Estimates, from a fitted model

Columns: ML-estimated highest phonon frequency [cm⁻¹]; ML-estimated bulk modulus B [GPa]; ML-estimated enthalpy of formation from the elements [eV/atom]; ML-estimated volume per atom [Å³]; ML-estimated heat conductivity [W/(m K)]
MnAsS<sub>3</sub> (R-3, #148) is 413, 33, -0.53, 21.3, 3.24
VFeSO<sub>7</sub> is 1305, 57, -1.85, 12.80, 3.10
La<sub>3</sub>Mo(IS<sub>2</sub>)<sub>3</sub> (P6<sub>3</sub>/m, #176) is 453, 38, -1.70, 27.5, 0.77
BBi is 533, 90, 0.45, 20.4, 83
Li<sub>3</sub>YHg<sub>2</sub> (P-3m1, #164) is 313, 41, -0.42, 20.2, 24.3
Rb<sub>2</sub>KIn<sub>0.99</sub>Ce<sub>0.01</sub>F<sub>6</sub> is 501, 35, -2.99, 18.88, 1.58
TeAlSi is 500, 31, -0.45, 26.5, 12.9
ZnCrO<sub>4</sub> is 950, 77, -1.72, 12.48, 3.52
Sr2.7Co0.3Ru2O7 is 699, 160, -2.18, 12.67, 2.06
RbAgRu<sub>2</sub> is 299, 54, 0.37, 24.1, 15.8
In<sub>2</sub>S<sub>0.03</sub>Se<sub>2.97</sub> is 266, 32, -0.61, 28.1, 1.19
Sr<sub>2</sub>Ni<sub>0.32</sub>Zn<sub>0.68</sub>TeO<sub>6</sub> is 768, 140, -2.30, 12.60, 1.90
RbPrF<sub>4</sub> is 382, 55, -3.96, 16.63, 2.20
RbLiPdC<sub>2</sub> is 1957, 39, -0.08, 20.9, 3.34
RbTlBr<sub>2</sub> is 92.9, 15, -1.42, 36.8, 0.52
CrSnO4 is 776, 210, -2.00, 10.76, 8.9